Approximate values: calculated results with some random noise added.

The entry for NiSi2/Ga2AsP(001) (remark: this method failed a lab check: a barrier's change between two contacts on one III–V crystal; this method failed a lab check: a barrier's change between two nitrides or other such compounds on Si or Ge) records the approximate r²SCAN with HSE06 band edges electron barrier as 1.07 eV.
The electron barrier obtained with approximate r²SCAN+rVV10 with HSE06 band edges for 1L α-In2Se3 (tetrahedral In down) contacted by Ti(0001) (remark: the sheet didn't stay whole; this method failed a lab check: a barrier's change between two contacts, against spectra) is about 0.58 eV.
Property: electron barrier; system: monolayer WS2 on Al(100) (remark: this method failed a lab check: a barrier's change between two contacts, against spectra); approximate r²SCAN+rVV10 with HSE06 band edges value: 0.62 eV.
The approximate r²SCAN+rVV10 with HSE06 band edges data give the electron barrier for 1L MoSSe (Se side down) contacted by In(001) (remark: this method failed a lab check: a barrier's change between two contacts, against spectra) as about 0.55 eV.
The approximate r²SCAN+rVV10 with HSE06 band edges functional places the electron barrier for a LuIr2(111) [Fd-3m]/Al2O3(01-12) [R-3c] Schottky contact (remark: this method failed a lab check: a barrier's change between two metals on one substrate) at 3.58 eV.
At the approximate r²SCAN+rVV10 with HSE06 band edges level, the electron barrier for Fm-3m ScAs(100) on P63/mmc LaSeF(10-10) (remark: this method failed a lab check: a barrier's change between two metals on one substrate) is about 0.51 eV.
For a Hf3AlN(021) [Cmcm]/TiS3(001) [P2_1/m] Schottky contact (remark: this method failed a lab check: a barrier's change between two metals on one substrate), the electron barrier expected from approximate r²SCAN+rVV10 with HSE06 band edges is 0.30 eV.
With the approximate r²SCAN with HSE06 band edges functional, the electron barrier for NiSi2/Si(001), with segregated Mg (remark: this method failed its lab check) works out to 0.27 eV.
For a system consisting of Ir(001) on Ta3N5(110) (pseudobrookite structure), the approximate r²SCAN+rVV10 with HSE06 band edges electron barrier is 0.70 eV.
With exchange and correlation described by approximate r²SCAN with HSE06 band edges, the electron barrier for ZrSi on Si(001), with segregated W (remark: this method failed its lab check) is 0.45 eV.
Density functional theory with approximate r²SCAN with HSE06 band edges puts the electron barrier for MnSi on ZnO(000-1) (remark: this method failed its lab check) at -0.54 eV.
Approximate r²SCAN+rVV10 with HSE06 band edges predicts the electron barrier for a Co2Si(001) [Pnma]/Bi2MgO6(101) [P4_2/mnm] Schottky contact (remark: this method failed a lab check: a barrier's change between two metals on one substrate) to be about -0.84 eV.
Going by approximate r²SCAN+rVV10 with HSE06 band edges, the electron barrier for a Nb(110) [Im-3m]/Cu3AsS4(010) [Pmn2_1] Schottky contact (remark: this method failed a lab check: a barrier's change between two metals on one substrate) should be about 0.35 eV.
The electron barrier for amorphous Lu0.6Hf0.4O1.24N0.31 on Ge7Sn (remark: a learned potential made the glass; this method failed its lab check), according to approximate r²SCAN with hybrid band edges, is about 3.18 eV.
Result for a Ta2N(0001) [P-31m]/BN(0001) [P6_3/mmc] Schottky contact (remark: this method failed a lab check: a barrier's change between two metals on one substrate), approximate r²SCAN+rVV10 with HSE06 band edges level, electron barrier: 2.7 eV.
Question: For a Mo(100) [Im-3m]/Mg2SiO4(010) [Pnma] Schottky contact (remark: this method failed a lab check: a barrier's change between two metals on one substrate), what is the electron barrier in approximate r²SCAN+rVV10 with HSE06 band edges? Answer: about 2.08 eV.
In approximate r²SCAN+rVV10 with HSE06 band edges, the electron barrier associated with 1L WSe2 contacted by Ru(11-20) (remark: this method failed a lab check: a barrier's change between two contacts, against spectra) is about 1.04 eV.
